Sc7TiB16 (P6/mmm) by ML-r2SCAN -> mean atomic volume 9.66 Å3/atom